Estimated by a model fitted to DFT

formula & system & method & remark & thermodynamic charge transition level (+3/+2) from the valence band [eV] \\
\hline
monoclinic ZrO2 & W at a Zr site paired with a Zn_Zr substitution & ML-predicted HSE06 & shallow levels aren't counted & 0.2 \\